Machine-learning estimates, not calculations

estimated HSE predicts that an indium-for-hafnium substitution complexed with a selenium-for-oxygen substitution in monoclinic hafnia (remark: shallow levels aren't counted) has a transition level above valence band (+5/+3) of 0.94 eV.
surrogate r²SCAN gives migration of the oxygen interstitial in 3C-silicon carbide (space group F4̄3m) (q = +2) a migration barrier of 3.5 eV.